Machine-learning estimates, not calculations

compound; space group; system; theory; remark; result
wurtzite AlN; P63mc; nearest-neighbor pair of interstitial Al and a Be atom occupying an Al site; ML-predicted HSE06; -; binding energy associated with Be_Al(-1) + Al_i(+1) → Be_Al–Al_i(0) 1.89 eV
zinc-blende GaSb; -; substitutional fluorine on the antimony sublattice paired with an indium atom occupying a gallium site; surrogate HSE06; -; pair binding energy for a Fermi level at mid-gap 0.61 eV
Al2O3; R-3c; Cr migration by the interstitial mechanism, corundum, charge 0; surrogate r2SCAN; -; migration barrier 2.95 eV
Hf0.5Zr0.5O2 in hafnia's polar orthorhombic form, with Hf and Zr in alternate (001) planes; -; Ca(i) carrying total charge +2; estimated HSE06; -; migration energy 2.1 eV
wurtzite GaN; P63mc; complex of As replacing a N atom and interstitial Fe; surrogate HSE06; shallow levels aren't counted; transition level for +2/+1 relative to the VBM 1.12 eV
silicon; -; complex of Ag on the Si site and a Pd atom occupying a Si site; surrogate HSE06; shallow levels aren't counted; +1/0 transition level relative to the CBM (downward) 0.82 eV
BN; F-43m; Al_B-Ni_B pair; ML-predicted HSE06; -; binding energy (positive if they attract) (Fermi level at mid-gap) -0.1 eV
monoclinic HfO2; -; Zr at a Hf site paired with a Be interstitial; estimated HSE06; -; equilibrium binding energy at mid-gap 0.05 eV